Predictions of a model fitted to DFT for known or invented materials:

BiS4V (P2/c) by ML-DFT-r2SCAN => effective mass of the electron polaron 1.6 mₑ